Values estimated by a neural network for materials that may not exist (not calculations):

[ML-r²SCAN] TaRh3/CdZnTe2(110) interface: interface energy = 1.11 J/m²
[ML-r²SCAN] Ir2Si/ZnO(000-1) interface: interface energy = 0.51 J/m²
[ML-r²SCAN] Nb3Ga/Si(100) interface, with Sc segregated at the interface: interface energy = 0.11 J/m²
[ML-r²SCAN] VPt/Ge(111) interface: interface energy = 0.65 J/m²